Rough figures, taken from calculations and perturbed at random

Within approximate DFT-r2SCAN, H diffusing interstitially in zinc-blende ZnS (1- charge state) is found to have a barrier to long-range migration in three dimensions of 1.02 eV. Ti migration by the interstitial mechanism in ZnSe (F-43m) (zinc-blende, charge +1, unpaired electrons: 3) was studied in approximate DFT-r2SCAN (remark: The search reached its limit of time before it had tried every likely hop, so a lower path is likelier than usual; If the spin changes on the way, to 1 unpaired electrons, the barrier in r2SCAN could be as low as 1.28 eV), where its barrier to long-range migration in three dimensions equals 1.91 eV. Within approximate DFT-r2SCAN, C diffusing interstitially in hcp Co is found to have a migration energy for two-dimensional diffusion in the (0 0 1) plane of 1.48 eV. Within approximate DFT-r2SCAN, N diffusing interstitially in Nb is found to have a barrier to long-range migration in three dimensions of 1.32 eV. Within approximate DFT-r2SCAN, He migration by the interstitial mechanism in MoS2 (P63/mmc) (bulk 2H, charge 0) is found to have a migration energy for two-dimensional diffusion in the (0 0 1) plane of 0.13 eV. F migration by the vacancy mechanism in GaN (P63mc) (wurtzite, on N's site, paired with a vacancy of N, charge +3) was studied in approximate DFT-r2SCAN (remark: The guest and the vacancy have formal charges of one sign, so they may repel, and be kept together only by the definition), where its migration energy for two-dimensional diffusion in the (0 0 1) plane equals 3.57 eV. N diffusing interstitially in cuprite Cu2O (1+ charge state, unpaired electrons: 2) was studied in approximate DFT-HSE06, where its barrier to long-range migration in three dimensions equals 0.91 eV. Pt diffusing interstitially in InP (neutral charge state) was studied in approximate DFT-r2SCAN, where its barrier to long-range migration in three dimensions equals 1.08 eV.